Machine-learning estimates, not calculations

Pnma Pt2Ge3(201) on Cmcm Zr3AlN(021) was studied in ML-r2SCAN+rVV10, where its W_sep equals 3.63 J/m2.